Surrogate-model predictions

orthorhombic SrZnO2(001) on cubic CdF2(111)
functional: ML-r2SCAN+rVV10
work of separation: 1.82 J/m²

P-3m1 TiTe2(0001) on Cmcm SrSn(111)
functional: ML-r2SCAN+rVV10
work of separation: 0.72 J/m²

cubic TbHg(110) on cubic NaCl(100)
functional: ML-r2SCAN+rVV10
remark: this method failed a lab check: work of separation
work of separation: 0.41 J/m²

hexagonal AuSn(10-11) on cubic TiRu(100)
functional: ML-r2SCAN+rVV10
work of separation: 3.7 J/m²